{"compound": "Gd2HfS5", "space_group": "Pnma", "method": "ML-r2SCAN meta-GGA", "hole effective mass [m0]": 0.7}
{"compound": "SnNbF6", "space_group": "P-1", "method": "ML-r2SCAN meta-GGA", "hole effective mass [m0]": 11}
{"compound": "PdZn2Mg2Rb2F12", "space_group": "P2_1/c", "method": "ML-r2SCAN meta-GGA", "hole effective mass [m0]": 13}
{"compound": "ordered NbI0.25BrCl0.75O2", "space_group": "C2", "method": "ML-r²SCAN+rVV10", "hole effective mass [m0]": 3}
{"compound": "VCa2O4F", "space_group": "Pbcm", "method": "ML-r2SCAN meta-GGA", "hole effective mass [m0]": 4}
{"compound": "PdCo2TiRb4Cs4O12", "space_group": "Amm2", "method": "ML-r²SCAN+U", "hole effective mass [m0]": 18}
{"compound": "C18H12CdTlCl2O2", "space_group": "P-1", "method": "ML-r²SCAN+rVV10", "hole effective mass [m0]": 5}
{"compound": "PaInRa2O6", "space_group": "P3m1", "method": "ML-r2SCAN meta-GGA", "hole effective mass [m0]": 1.7}
{"compound": "YClO", "space_group": "R-3m", "method": "ML-r2SCAN meta-GGA", "hole effective mass [m0]": 2.3}
{"compound": "GaAlPr3B3O12", "space_group": "P-4", "method": "ML-r2SCAN meta-GGA", "hole effective mass [m0]": 7}
{"compound": "Mo2BiCsO8", "space_group": "P-3", "method": "ML-r2SCAN meta-GGA", "hole effective mass [m0]": 5}
{"compound": "Y3HfP4O16", "space_group": "P-1", "method": "ML-r2SCAN meta-GGA", "hole effective mass [m0]": 17}
{"compound": "Na2MnSn2Se6", "space_group": "C2/m", "method": "ML-r²SCAN+rVV10", "hole effective mass [m0]": 2.0}
{"compound": "AlPt2Zr2Sb", "space_group": "I-42d", "method": "ML-r2SCAN meta-GGA", "hole effective mass [m0]": 1.5}
{"compound": "RbHSeO4", "space_group": "P212121", "method": "ML-r2SCAN meta-GGA", "hole effective mass [m0]": 21}
{"compound": "Mg3SrC8O16", "space_group": "P1", "method": "ML-r2SCAN meta-GGA", "hole effective mass [m0]": 11}
{"compound": "In3V2P4N13", "space_group": "C2/m", "method": "ML-r2SCAN meta-GGA", "hole effective mass [m0]": 2.0}
{"compound": "C6H10Cl2Ni2Zr2O2", "space_group": "C2/c", "method": "ML-r²SCAN+rVV10", "hole effective mass [m0]": 5}
{"compound": "U3TeH4Cl3", "space_group": "P3m1", "method": "ML-r²SCAN+rVV10", "hole effective mass [m0]": 14}
{"compound": "H4Ca2TiN4", "space_group": "Cc", "method": "ML-r2SCAN meta-GGA", "hole effective mass [m0]": 4}
{"compound": "Na8As3PS12", "space_group": "P2_12_12_1", "method": "ML-HSE06 with spin-orbit coupling where it matters, averaged at 300 K, over all directions", "direction-averaged hole mass from HSE06 [m0]": 5}
{"compound": "FeLiK2Cl6", "space_group": "Fm-3m", "method": "ML-r²SCAN+U", "hole effective mass [m0]": 1.7}
{"compound": "TcO2", "space_group": "Pbcn", "method": "ML-r2SCAN meta-GGA", "hole effective mass [m0]": 2.6}
{"compound": "SrCs2F4", "space_group": "I4/mmm", "method": "ML-r²SCAN, without spin-orbit coupling, averaged at 300 K", "mean hole effective mass mh* [m0]": 6}